Properties predicted by machine learning for possibly hypothetical materials (not calculations)

Crystal & Symmetry & Method & Formation energy per atom [eV per atom] \\
\hline
CaSc2Al3 & R3m & ML-r2SCAN & -0.38 \\